crystal	symmetry	system	theory	defect formation energy [eV]
H18N34O20Sr5	P-1, no. 2	neutral nitrogen vacancy, nitrogen chemical potential at its upper limit	ML-r²SCAN+rVV10	-0.14
GeNb5	Cmmm, no. 65	neutral germanium vacancy, germanium chemical potential at its upper limit	ML-r²SCAN	3.36
TlPa3O8	P63/mmc	neutral Tl vacancy, Tl-rich	ML-r²SCAN+rVV10	2.03
Ba2GeSe4	P21/m, no. 11	neutral germanium vacancy, germanium chemical potential at its upper limit	ML-r²SCAN+rVV10	3.11